Machine-learning estimates, not calculations

compound  functional  interfacial work of separation [J/m^2]
rhombohedral Ti8C5(01-12)/tetragonal TiAl3(001) interface  ML-estimated r2SCAN+rVV10  3.09
fcc Cu(100)/rhombohedral Zr3O(0001) interface  ML-estimated r2SCAN+rVV10  3.76
chalcopyrite AgAlTe2(110)/chalcopyrite CuInTe2(110) interface  ML-estimated r2SCAN+rVV10  0.88
hexagonal Dy(10-10)/cubic LaRu2(111) interface  ML-estimated r2SCAN+rVV10  2.74
hexagonal TaB2(10-12)/hexagonal MgB2(10-11) interface  ML-estimated r2SCAN+rVV10  3.34
L12 HfIr3(100)/fcc Pt(110) interface  ML-estimated r2SCAN+rVV10  5.47
hexagonal YCu5(10-10)/cubic LaRu2(100) interface  ML-estimated r2SCAN+rVV10  2.87
Pm-3n W(110) on Fm-3m Au(110)  ML-estimated r2SCAN+rVV10  4.13